Approximate values: calculated results with some random noise added.

Within approximate r²SCAN+rVV10 with HSE06 band edges, the conduction band lineup (film measured from the substrate) for P6_3mc AlN(10-10) with a P6_3mc GaN(10-10) overlayer comes to about -1.87 eV.
Within the approximate r²SCAN+rVV10 with HSE06 band edges approximation, the conduction band lineup (film measured from the substrate) for P-3m1 CaZn2P2(10-11) with a Pnma Sb2Se3(100) overlayer takes the value about -1.7 eV.
Q: What is the approximate r²SCAN+rVV10 with HSE06 band edges conduction band lineup (film measured from the substrate) for C2/c BiVO4(010) with a R-3m Sb2Te3(0001) overlayer? A: -0.70 eV.
In this work, the conduction band lineup (film measured from the substrate) for F-43m AlP(110) with a P4/nmm SrHBr(001) overlayer at the approximate r²SCAN+rVV10 with HSE06 band edges level is about 1.76 eV.
Modelling P-4m2 InGaAs2(100) [zincblende (110)] with a P4_2/mnm FeGa3(001) overlayer with approximate r²SCAN+rVV10 with HSE06 band edges, one finds that the conduction band lineup (film measured from the substrate) is about 1.0 eV.
For Fm-3m PbS(100) with an I4/mmm CaO2(001) overlayer, the conduction band lineup (film measured from the substrate) expected from approximate r²SCAN+rVV10 with HSE06 band edges is 2.2 eV.
System: I4/mmm SnF4(001) with an I4/mmm K2MgH4(001) overlayer; functional: approximate r²SCAN+rVV10 with HSE06 band edges; conduction band lineup (film measured from the substrate): about 4.01 eV.
Going by approximate r²SCAN+rVV10 with HSE06 band edges, the conduction band lineup (film measured from the substrate) for P4/nmm AgLaOS(102) with a Fm-3m Xe(100) overlayer should be 1.83 eV.
The conduction band lineup (film measured from the substrate) that approximate r²SCAN+rVV10 with HSE06 band edges assigns to Fm-3m GeTe(110) with a Pn-3m Cu2O(110) overlayer is 1.25 eV.
When C2/c Bi2Se3O10(110) on P3121 Se(10-10) is treated with approximate r²SCAN+rVV10 with HSE06 band edges, the conduction band lineup (film measured from the substrate) is 0.8 eV.
Estimated conduction band lineup (film measured from the substrate) for F-43m CdS(110) on Ia-3 Lu2O3(110) (approximate r²SCAN+rVV10 with HSE06 band edges): about -2.63 eV.
The approximate r²SCAN+rVV10 with HSE06 band edges functional places the conduction band lineup (film measured from the substrate) for C2/m SrBi2O4(100) on P41212 SiO2(100) at about -1.2 eV.
At the approximate r²SCAN+rVV10 with HSE06 band edges level, the conduction band lineup (film measured from the substrate) for Cmcm La3TaO7(110) with a R3m InSe(0001) overlayer is about -3.18 eV.
The approximate r²SCAN+rVV10 with HSE06 band edges result for the conduction band lineup (film measured from the substrate) of P-4m2 HgCdTe2(100) [zincblende (110)] with a Pnma SrHfO3(001) overlayer is about 2.41 eV.
Evaluating the conduction band lineup (film measured from the substrate) for Cmc2_1 Ag2GeS3(100) with a P4/ncc Sr3SiO5(101) overlayer with approximate r²SCAN+rVV10 with HSE06 band edges gives 3.11 eV.
At the approximate r²SCAN+rVV10 with HSE06 band edges level, the conduction band lineup (film measured from the substrate) for P4/nmm AgLaOS(103) with a P-3m1 AgScSe2(10-14) overlayer is -0.40 eV.
What does approximate r²SCAN+rVV10 with HSE06 band edges give for the conduction band lineup (film measured from the substrate) of P2_13 FeSi(110) with a P4_2/m PdS(101) overlayer? about -1.0 eV.
The entry for R-3m CdCN2(01-12) with a P4/nmm BiOF(001) overlayer records the approximate r²SCAN+rVV10 with HSE06 band edges conduction band lineup (film measured from the substrate) as about -1.80 eV.
